## Pt₃Sn(111) on SnO2-terminated cubic perovskite-structured BaSnO₃(001)
ML-r²SCAN+rVV10 with HSE06 band edges results
Schottky barrier to the conduction band: 0.58 eV

## Al(111) on AlF3(01−12) (rhombohedral trifluoride structure)
ML-r²SCAN+rVV10 with HSE06 band edges results
Schottky barrier to the conduction band: 1.67 eV

## Ru(0001) on TiO₂(101) (anatase type)
ML-r²SCAN+rVV10 with HSE06 band edges results
Schottky barrier to the conduction band: 0.27 eV

## Pt(111) on LiTaO3(10−10) (lithium niobate structure)
ML-r²SCAN+rVV10 with HSE06 band edges results
Schottky barrier to the conduction band: 2.26 eV

## CuAu(101) on GeO₂(101) (rutile type)
ML-r²SCAN+rVV10 with HSE06 band edges results
Schottky barrier to the conduction band: 0.65 eV

## Co(0001) on rock salt-structured LiCl(001)
ML-r²SCAN+rVV10 with HSE06 band edges results
Schottky barrier to the conduction band: 3.90 eV

## Ag(001) on La2SiO5(−101) (X1 oxyorthosilicate structure)
ML-r²SCAN+rVV10 with HSE06 band edges results
Schottky barrier to the conduction band: 2.81 eV

## CoAl(110) on spinel-structured MgGa₂O₄(001)
ML-r²SCAN+rVV10 with HSE06 band edges results
Schottky barrier to the conduction band: 1.36 eV

## Pt3Sn(111) on Ca-ended CaTiO3(010) (orthorhombic perovskite structure)
ML-r²SCAN+rVV10 with HSE06 band edges results
Schottky barrier to the conduction band: 1.45 eV

## Na(110) on scheelite-structured BaWO₄(001)
ML-r²SCAN+rVV10 with HSE06 band edges results
Schottky barrier to the conduction band: 0.76 eV

## K(110) on rock salt-structured LiCl(001)
ML-r²SCAN+rVV10 with HSE06 band edges results
Schottky barrier to the conduction band: 1.73 eV

## Al(001) on Sr-ended SrZrO3(101) (orthorhombic perovskite structure)
ML-r²SCAN+rVV10 with HSE06 band edges results
Schottky barrier to the conduction band: 0.88 eV

## Zr(0001) on monoclinic tungsten trioxide-structured WO₃(1̄01)
ML-r²SCAN+rVV10 with HSE06 band edges results
Schottky barrier to the conduction band: -0.01 eV

## Co(0001) on AlF3(10−10) (rhombohedral trifluoride structure)
ML-r²SCAN+rVV10 with HSE06 band edges results
Schottky barrier to the conduction band: 2.87 eV

## Cr(110) on ilmenite-structured MgTiO₃(0001)
ML-r²SCAN+rVV10 with HSE06 band edges results
Schottky barrier to the conduction band: 0.70 eV

## Cu₃Au(111) on rock salt-structured NaF(110)
ML-r²SCAN+rVV10 with HSE06 band edges results
Schottky barrier to the conduction band: 3.74 eV

## Zr(0001) on Ta2O5(100) (B-type pentoxide structure)
ML-r²SCAN+rVV10 with HSE06 band edges results
Schottky barrier to the conduction band: 0.73 eV

## Tl(0001) on wurtzite-structured GaN(112̄0)
ML-r²SCAN+rVV10 with HSE06 band edges results
Schottky barrier to the conduction band: 1.12 eV

## Pt(001) on scheelite-structured SrMoO₄(001)
ML-r²SCAN+rVV10 with HSE06 band edges results
Schottky barrier to the conduction band: 1.60 eV

## Ni(001) on AlN(10−10) (wurtzite structure)
ML-r²SCAN+rVV10 with HSE06 band edges results
Schottky barrier to the conduction band: 3.22 eV

## CoAl(110) on lithium niobate-structured LiNbO₃(112̄0)
ML-r²SCAN+rVV10 with HSE06 band edges results
Schottky barrier to the conduction band: 0.90 eV

## Rh(111) on Na2O(110) (antifluorite structure)
ML-r²SCAN+rVV10 with HSE06 band edges results
Schottky barrier to the conduction band: 1.14 eV

## Pd(001) on orthorhombic perovskite-structured LaGaO₃(120)
ML-r²SCAN+rVV10 with HSE06 band edges results
Schottky barrier to the conduction band: 2.98 eV

## CuAu(101) on wolframite-structured MgWO₄(1̄11)
ML-r²SCAN+rVV10 with HSE06 band edges results
Schottky barrier to the conduction band: 0.93 eV